Machine-learned estimates follow: all values approximate what the named method would give, and none is a calculation or measurement. Some random noise has been added.

The table lists the estimated r2SCAN+rVV10 interfacial work of separation for MnP-type NiSi(111) coated with Sb(0001), with 9.7e14 O atoms per square centimetre at the boundary (remark: this method has passed no lab check, and failed one on pairs that react) as 0.3 J/m2.
With estimated r2SCAN+rVV10, the work of separation after relaxation for Mo(110) on Ti-ended PbTiO3(100) (tetragonal perovskite structure) with H at a coverage of 0.89 ML trapped beneath the film (remark: this method failed a lab check: a work of adhesion's change between two substrates) is 0.5 J/m2.
Next is the Al(111)/SnO2(110) (rutile structure) boundary decorated with N at 0.83 monolayer coverage (remark: not checked against measurements), where estimated r2SCAN puts the relaxed film-substrate work of separation at 2.3 J/m².
Applied to a film of Cu(001) on pseudobrookite-type Ta3N5(110) with 2/3 ML of F at the interface (remark: this method failed its lab check), estimated r2SCAN+rVV10 gives the interfacial work of separation (both surfaces relaxed, impurity retained by the one that binds it more strongly) as 1.4 J/m2.
Method: estimated r2SCAN+rVV10; property: separation energy per unit area (after relaxation, impurity kept on the side that minimizes the energy); structure: the Au(111)/fluorite-type SrF2(111) junction incorporating P at 0.92 monolayer coverage (remark: this method failed a lab check: a work of adhesion's change between two substrates); value: 0.35 J/m2.
The estimated r2SCAN number for the work of separation of the Cr(110)/tetragonal zirconia-type HfO2(101) boundary decorated with 9.8 atoms of F per square nanometre (remark: not checked against measurements) is 0.9 J/m2.
Evaluating the interfacial work of separation for a film of Au(001) on C-ended WC(0001) (tungsten carbide structure) with O impurities at 1.0e15 cm⁻² at the interface (remark: this method has passed no lab check, and failed one on pairs that react) with estimated r2SCAN+rVV10 gives about 0.6 J/m².
Estimated work of adhesion (energy per area to part the interface into relaxed surfaces, leaving the impurity where the energy is lower) for N-ended tungsten carbide-type TaN(10-12) coated with W(110), with O at a coverage of 1 ML at the boundary (remark: not checked against measurements) (estimated r2SCAN): about 1.1 J/m2.
Estimated r2SCAN predicts the relaxed work of separation for Ta(110) deposited over S at a dose of 1.3e15 cm^-2 on wurtzite-type AlN(11-20) (remark: not checked against measurements) to be about 0.3 J/m².
In the estimated r2SCAN+rVV10 description of the Sn(100)/Hf-ended SrHfO3(101) (orthorhombic perovskite structure) junction incorporating B at an areal density of 13.6 nm^-2 (remark: this method failed a lab check: a work of adhesion's change between two substrates), the interfacial work of separation (both surfaces relaxed, impurity retained by the one that binds it more strongly) is 1.2 J/m2.
Our estimated r2SCAN estimate of the relaxed separation work (lower of the values for leaving the impurity on the film or on the substrate) for an interface holding 11.5 F atoms per square nanometre between Al3Sc(111) and VSi-ended V3Si(001) (A15 structure) (remark: not checked against measurements) is 1.0 J/m2.
Estimated r2SCAN+rVV10 predicts the interfacial work of separation for the Sb(0001)/Si-ended W5Si3-type W5Si3(110) boundary decorated with 7.5e14 Cl atoms per square centimetre (remark: this method has passed no lab check, and failed one on pairs that react) to be 0.4 J/m².
The estimated r2SCAN prediction for the film-substrate work of separation (including relaxation, with the impurity remaining on the surface where it is more stable) of an interface holding Mn at a dose of 7.9e14 cm^-2 between Sb(0001) and TaN-ended TaN(11-21) (ε-TaN structure) (remark: not checked against measurements) is 2.92 J/m2.
The separation energy per unit area (after relaxation, impurity kept on the side that minimizes the energy) for a layer of Cu(111) on a substrate of SrO-ended cubic perovskite-type SrTiO3(001) with 9.2e14 atoms/cm² of Mg sandwiched between them (remark: this method failed a lab check: a work of adhesion's change between two substrates), according to estimated r2SCAN+rVV10, is about 1.42 J/m².
